Machine-learning estimates, not calculations

I4/mmm VNi3(001)/F-43m AlP(100) stack | surrogate r2SCAN+rVV10 (remark: this method failed a lab check: work of separation) | ideal work of separation 3.53 J m⁻²
Fm-3m Ca(111)/Pnma GdAlO3(110) stack | surrogate r2SCAN+rVV10 (remark: this method failed a lab check: work of separation) | ideal work of separation 1.35 J m⁻²
HfSiO4(101)–Ir(001) interface | surrogate r2SCAN+rVV10 (remark: this method failed a lab check: a work of adhesion's change between two substrates) | ideal work of separation 1.83 J m⁻²
Im-3m Mo(110)/Pmn21 Ag3PS4(010) stack | surrogate r2SCAN+rVV10 (remark: this method failed a lab check: work of separation) | ideal work of separation 2.37 J m⁻²
Fd-3m Ge(111) on Fm-3m Rb2TeCl6(111) | surrogate r2SCAN+rVV10 | ideal work of separation 0.4 J m⁻²
Im-3m V(100)/P63/mcm Y5Ge3(10-10) stack | surrogate r2SCAN+rVV10 | ideal work of separation 2.84 J m⁻²
Pm-3m PbTiO3(110)/P-3m1 La2O3(01-11) stack | surrogate r2SCAN+rVV10 | ideal work of separation 1.3 J m⁻²
Sc2Si2O7(110)–RuAl(110) interface | surrogate r2SCAN+rVV10 (remark: this method failed a lab check: a work of adhesion's change between two substrates) | ideal work of separation 1.1 J m⁻²